These calculated values have been blurred a little, so none is exact

With approximate HSE06, we obtain for the N–Zr complex (N_{O}–Zr_{Al}) in alpha-Al2O3 a transition level above valence band (0/-1) of 6.68 eV.